According to ML-hybrid DFT (HSE06), a cobalt-for-zinc substitution in ordered ZnTe0.75Se0.25 (P-43m, cubic) (remark: further charges may be stable) has a trap level E_t − E_v (0/-) of 1.57 eV.
According to ML-r²SCAN with HSE06 band edges, Mg on Al's site in ScAlCO (P63mc) (remark: further charges may be stable) has a trap level E_t − E_v (0/-) of 0.14 eV.